Machine-learning estimates, not calculations

ML-predicted hybrid DFT (HSE06) run on alpha-quartz GeO2 (space group P3121), N on O's site next to S on O's site (remark: shallow levels aren't counted) finished: acceptor level (0/-) above E_v = 3.56 eV
ML-predicted hybrid DFT (HSE06) run on zinc blende GaAs (space group F-43m, cubic), Sn–Fe defect pair (Sn_Ga–Fe_Ga) (remark: shallow levels aren't counted) finished: donor level (+/0) above E_v = 0.22 eV
ML-predicted hybrid DFT (HSE06) run on β-Si3N4, Y–Ti defect pair (Y_Si–Ti_Si) (remark: shallow levels aren't counted) finished: acceptor level (0/-) above E_v = 0.92 eV
ML-predicted hybrid DFT (HSE06) run on monoclinic HfO2, N–N defect pair (N_i–N_O) (remark: shallow levels aren't counted) finished: donor level (+/0) above E_v = 2.42 eV
ML-predicted hybrid DFT (HSE06) run on bixbyite In2O3, Nb–C defect pair (Nb_In–C_In) (remark: shallow levels aren't counted) finished: triple donor level (3+/2+) above E_v = 2.44 eV
estimated hybrid DFT (HSE06) run on zinc blende SiGe, N–Mg defect pair (N_i–Mg_Si), long-range-ordered alloy (remark: shallow levels aren't counted) finished: acceptor level (0/-) above E_v = 0.18 eV
ML-hybrid DFT (HSE06) run on wurtzite ZnO, Ti–Mn defect pair (Ti_Zn–Mn_Zn) (remark: shallow levels aren't counted) finished: triple donor level (3+/2+) above E_v = 0.04 eV
estimated hybrid DFT (HSE06) run on quartz (SiO2) (space group P3221, trigonal), vacancy–N defect pair (V_Si–N_O) (remark: shallow levels aren't counted) finished: donor level (+/0) above E_v = 2.85 eV